Formula	Symmetry	Case	Functional	Remark	Result
TiFe$_{4}$Si$_{3}$ (titanium iron silicide)	I4/mcm	-	ML-DFT (r2SCAN)	-	shear modulus μ 119 GPa
Zr$_{3}$Ag$_{4}$Mg$_{2}$ intermetallic	Cccm	(011)-oriented surface	ML-r2SCAN+rVV10	-	surface formation energy 1.6 J m⁻²
interface of InAlAs (In content 87.5%) with AlAsSb (Sb content 81.25%) on InAs(001)	-	-	ML-HSE06 + spin-orbit coupling	this method failed a lab check	ΔE$_{c}$ (AlAs$_{0.1875}$Sb$_{0.8125}$ relative to In$_{0.875}$Al$_{0.125}$As) 1.1 eV
Th3Cd2C	Cmmm	-	ML-DFT (r2SCAN)	-	formation energy per atom -0.3 eV per atom
amorphous germanium-arsenic-tellurium-selenium (30 at.% Ge, 48 at.% As, 7 at.% Te and 15 at.% Se)	-	-	ML-hybrid DFT (HSE06)	a learned potential made the glass	estimated electronic gap not counting tail states 1.5 eV
TaN(110)/single-layer GaS contact	-	-	ML-r2SCAN+rVV10 with HSE06 band edges	this method failed a lab check	n-type barrier height 1.2 eV
Rh(111)/NiSi(210)	-	-	ML-r2SCAN+rVV10	this method failed a lab check	work of separation 4.3 J m⁻²
Rb$_{3}$Sr$_{2}$EuGe$_{2}$I$_{13}$	P$\bar{3}$	-	ML-r2SCAN+rVV10	-	estimated energy band gap 0.9 eV